All results below come from a machine-learned surrogate that estimates what the named method would give; none is a calculation or measurement. Some random noise has been added.

This section concerns one Mg atom in place of a host Si atom where Nb (bcc) meets Si (001) (remark: an idealized interface), whose best-site segregation energy in ML-predicted r²SCAN is about -2.2 eV.
The ML-predicted HSE data give the binding energy of the added interstitial for the complex formed when the O_i defect joins the Te3V cluster in diamond-cubic Ge (Fd-3m) (remark: all defects neutral) as 1.0 eV.
ML-predicted r²SCAN+rVV10 work of adhesion (energy per area to part the interface into relaxed surfaces, leaving the impurity where the energy is lower) for an interface holding B at 0.75 monolayer coverage between Cr (110) and ZrO2 (111) (baddeleyite type) (remark: this method failed a lab check: a work of adhesion's change between two substrates): 1.4 J/m^2.
Our ML-predicted r²SCAN estimate of the segregation energy (energy change on moving the dopant from inside the semiconductor to its most stable interface site) for substitutional C in the interfacial region of Rh/Si (001) (remark: an idealized interface) is -0.2 eV.
The ML-predicted r²SCAN prediction for the work of separation (relaxed separated slabs minus the joined interface, per unit area, with the impurity on its preferred side) of the Ag (001)/molybdenum disilicide-structured MoSi2 (001) interface with H at 2/3 monolayer coverage (remark: not checked against measurements) is about 1.0 J/m^2.
For an overlayer of Ga (010) on rock salt-structured NaF (001) with 13.4 atoms/nm² of Cr at the buried interface (remark: this method failed a lab check: a work of adhesion's change between two substrates), the relaxed separation work (lower of the values for leaving the impurity on the film or on the substrate) expected from ML-predicted r²SCAN+rVV10 is 0.5 J/m^2.
What does ML-predicted HSE give for the interstitial-to-cluster binding energy of an extra Zn atom between lattice sites attached to the S3V cluster in silicon-I (remark: all defects neutral)? about 2.5 eV.
Turning to a pair made of a Si dopant on an O site and a Mn dopant on a Ce site in fluorite ceria, the ML-predicted HSE E_bind (positive if bound) for neutral defects amounts to 4.1 eV.
Turning to an interstitial F atom complexed with N replacing O (F_i–N_O) in tetragonal HfSiO4 (I41/amd), the ML-predicted HSE association energy (neutral defects, isolated defects minus complex) amounts to 1.5 eV.
